Surrogate-model predictions

Within surrogate r²SCAN+rVV10, RbAu(110) [Pm-3m] covered by CuAl2(101) [I4/mcm] (remark: this method failed a lab check: work of separation) is found to have a work of separation of 1.33 J m⁻².
Within surrogate r²SCAN+rVV10, ScNi2(110) [Fd-3m] covered by Rh(111) [Fm-3m] is found to have a work of separation of 4.8 J m⁻².
Pnma IrGe(001) on Fm-3m LaH2(110) was studied in surrogate r²SCAN+rVV10, where its work of separation equals 1.86 J m⁻².
Within surrogate r²SCAN+rVV10, SnO2(100) [P4_2/mnm] covered by Li2CeP2(10-11) [P-3m1] is found to have a work of separation of 0.84 J m⁻².
Within surrogate r²SCAN+rVV10, Cu3TaSe4(100) [P-43m] covered by Mo2B(211) [I4/mcm] (remark: this method failed a lab check: work of separation) is found to have a work of separation of 1.65 J m⁻².
Pm-3m Ni3Si(110) on R-3m RbTmO2(10-14) was studied in surrogate r²SCAN+rVV10 (remark: this method failed a lab check: work of separation), where its work of separation equals 1.82 J m⁻².
Within surrogate r²SCAN+rVV10, BaNb4O6(001) [P4/mmm] covered by PtGe2(110) [Pnnm] is found to have a work of separation of 0.93 J m⁻².
Within surrogate r²SCAN+rVV10, PbO(100) [Pbcm] covered by Mg3Sb2(01-11) [P-3m1] is found to have a work of separation of 0.27 J m⁻².
Na(100) [Im-3m] covered by ScSi(010) [Cmcm] was studied in surrogate r²SCAN+rVV10, where its work of separation equals 0.74 J m⁻².
Within surrogate r²SCAN+rVV10, BaSO4(100) covered by Cd(0001) (remark: this method failed a lab check: a work of adhesion's change between two substrates) is found to have a work of separation of 0.36 J m⁻².
Within surrogate r²SCAN+rVV10, MgH2(100) [P4_2/mnm] covered by GaSb(110) [F-43m] is found to have a work of separation of 0.64 J m⁻².
Within surrogate r²SCAN+rVV10, ZrC(100) [Fm-3m] covered by PtSi(101) [Pnma] is found to have a work of separation of 2.63 J m⁻².